# Surrogate-model predictions for real and hypothetical materials (not simulated directly)

When the Y(0001)/1L GaTe contact is calculated with ML-r2SCAN+rVV10, the work per unit area to rigidly separate the interface is 3.02 J/m². We ran ML-r2SCAN+rVV10 on Ba$_{3}$P$_{2}$Se$_{8}$(10$\bar{1}$) surface [P2$_{1}$/c] and found that its ionization potential (IP) is 4.82 eV. We ran ML-DFT-r2SCAN on monoclinic barium orthotitanate (evaluated at temperature T = 300 K) and found that its isotopically pure lattice thermal conductivity is 1.29 W/m-K. We ran ML-DFT-r2SCAN on Mn$_{4}$AlSi$_{3}$N$_{8}$(110) surface [P$\bar{4}$] and found that its γ$_{surf}$ is 1.98 J/m².